Rough figures, taken from calculations and perturbed at random.

Approximate HSE06 puts the binding energy (positive if they attract) (Sn_Si(0) + Zn_Si(-2) → Sn_Si–Zn_Si(-2)) for Sn on Si's site next to Zn on Si's site in diamond cubic Si (Fd-3m) at 0.2 eV.
In this work, the binding energy (positive if they attract) (Ag_Zn(0) + Li_i(+1) → Ag_Zn–Li_i(+1)) for a complex of a Li interstitial and Ag on the Zn site in B4 zinc oxide at the approximate r2SCAN level is about 0.49 eV.
Approximate HSE06 binding energy (positive if they attract) (Fermi level at the valence band's top) for a complex of a substitutional S impurity and a substitutional P impurity in diamond cubic silicon (Fd-3m): about -0.06 eV.
According to approximate HSE06, the binding energy (positive if they attract) (Fe_Ga(0) + Zn_Ga(0) → Fe_Ga–Zn_Ga(0)) for a complex of Zn on the Ga site and Fe on the Ga site in monoclinic gallium(III) oxide equals about 0.12 eV.
With the approximate HSE06 functional, the binding energy (positive if they attract) (Fermi level at mid-gap) for a complex of Be on the Al site and Be on the Al site in zinc-blende aluminum arsenide (F-43m) works out to about -0.17 eV.
The entry for N on B's site next to Si on B's site in h-BN (P63/mmc) records the approximate PBE0 binding energy (positive if they attract) (N_B(0) + Si_B(+1) → N_B–Si_B(+1)) as about 0.4 eV.
Question: For W on In's site next to interstitial O in bixbyite In2O3 (Ia-3), what is the binding energy (positive if they attract) (Fermi level at the conduction band's bottom) in approximate HSE06? Answer: 3.37 eV.
In approximate HSE06, the binding energy (positive if they attract) (Fermi level at the conduction band's bottom) associated with Zn on In's site next to a vacancy of In in bixbyite In2O3 (Ia-3) (remark: Zn_In–v_In(-4) may not be converged) is about -1.10 eV.
The approximate r2SCAN data give the binding energy (positive if they attract) (Cl_O(+1) + Cl_O(+1) → Cl_O–Cl_O(+2)) for a complex of Cl on the O site and Cl on the O site in corundum (aluminum oxide) as -0.27 eV.
